# Machine-learning estimates

| Compound | Symmetry | System | Functional | Remark | Result |
|---|---|---|---|---|---|
| AgScP2Se6 | P-31c | substitutional Sb impurity at the Se site, at the defect's most favorable μ limit | ML-r2SCAN+rVV10 with HSE06 band edges | further charges may be stable | formation energy for EF in the middle of the band gap 1.72 eV |
| CsMg2PSe | C2/m | substitutional Si impurity at the P site | an ML model of the study of a defect (r2SCAN, against HSE06's band edges) | further charges may be stable | formation energy of the defect with the Fermi level at mid-gap, under growth conditions that favour it 1.40 eV |
| La2O2Se | P-3m1 | substitutional N impurity at the Se site, at the defect's most favorable μ limit | ML-r2SCAN with HSE06 band edges | further charges may be stable | formation energy for EF in the middle of the band gap 1.46 eV |
| Fe2O3 | R-3c | Pd on Fe's site, in the growth that favours it most | ML-r2SCAN with HSE06 band edges | further charges may be stable | formation energy for EF in the middle of the band gap 1.22 eV |
| potassium barium antimonide (KBaSb) | F-43m | H interstitial defect | an ML model of the study of a defect (r2SCAN, against HSE06's band edges) | further charges may be stable | formation energy of the defect with the Fermi level at mid-gap, under growth conditions that favour it 1.25 eV |
| AuGaTe2 | P1 | Ga vacancy, in the growth that favours it most | ML-r2SCAN+rVV10 with HSE06 band edges | further charges may be stable | formation energy for EF in the middle of the band gap 1.05 eV |
| Cu2HgGeTeS3 | Cm | substitutional Hf impurity at the Hg site, at the defect's most favorable μ limit | ML-r2SCAN with HSE06 band edges | further charges may be stable | formation energy for EF in the middle of the band gap 1.84 eV |
| ordered GaSb0.125As0.875 | F-43m | F interstitial defect | an ML model of the study of a defect (r2SCAN, against HSE06's band edges) | further charges may be stable | formation energy of the defect with the Fermi level at mid-gap, under growth conditions that favour it 1.22 eV |
| strontium indium oxide (Sr2In2O5) | C2/m | substitutional La impurity at the Sr site, at the defect's most favorable μ limit | ML-r2SCAN with HSE06 band edges | further charges may be stable | formation energy for EF in the middle of the band gap -0.85 eV |
| CaSb2O6 | P-31m | interstitial Sb, in the growth that favours it most | ML-r2SCAN with HSE06 band edges | further charges may be stable | formation energy for EF in the middle of the band gap 2.31 eV |
| aluminum antimonide (AlSb) | P63mc | substitutional Si impurity at the Al site, at the defect's most favorable μ limit | ML-r2SCAN+rVV10 with HSE06 band edges | further charges may be stable | formation energy for EF in the middle of the band gap 1.02 eV |
| lead zirconium oxide (PbZrO4) | Pc | substitutional Al impurity at the Zr site | an ML model of the study of a defect (r2SCAN, against HSE06's band edges) | further charges may be stable | formation energy of the defect with the Fermi level at mid-gap, under growth conditions that favour it 1.99 eV |